Estimates, from a fitted model

# ML-estimated band gap [eV]; ML-estimated thermal conductivity λ [W m⁻¹ K⁻¹]; ML-estimated Debye temperature Θ_D [K]; ML-estimated formation enthalpy [eV/atom]; ML-estimated mean atomic volume [Å³ per atom]
Mn$_{0.3}$Hg$_{0.7}$O | 1.83, 2.46, 189, -1.01, 15.23
LiBi$_{0.95}$Sb$_{0.05}$Se$_2$ | 0.31, 0.69, 201, -0.72, 24.1
Zn$_{0.46}$Sr$_{0.54}$TiO$_3$ | 3.25, 2.28, 506, -3.09, 11.39
Cu$_3$Bi$_6$S$_{10}$Br | 0.76, 0.53, 201, -0.40, 23.4
Mn0.6Zn0.012Cr0.6Fe0.6Co0.588Ni0.6O4 | 1.45, 4.20, 512, -1.79, 10.18
Rb$_{2.98}$Cs$_{0.02}$Ga$_3$Ge$_7$S$_{20}$ | 3.22, 1.03, 244, -0.81, 24.7
Sr$_4$Ge$_2$B$_3$N$_7$ | 3.18, 3.31, 367, -1.02, 15.34
Ag$_2$Te$_{0.4}$S$_{0.6}$ | 0.48, 0.240, 148, -0.12, 20.7
BaLi$_4$(NO$_3$)$_2$ | 3.37, 1.41, 368, -1.57, 11.58
Bi$_{0.96}$Al$_{0.04}$SnBS$_4$ | 1.74, 1.00, 201, -0.47, 23.1
Ge$_{0.8}$Si$_{0.2}$O$_2$ | 5.52, 6.4, 422, -2.20, 12.73
NdTaAs$_2$O$_7$ | 3.49, 1.52, 353, -2.52, 14.03
Mg0.42Zn0.58Ga2O4 | 4.68, 7.8, 561, -2.33, 10.42
LiLaGeS$_4$ | 3.18, 1.41, 275, -1.48, 22.4
GdIn$_2$ClO$_4$ | 3.34, 3.18, 328, -2.44, 15.39
NiRb2Cl4 | 2.91, 1.03, 178, -1.74, 29.4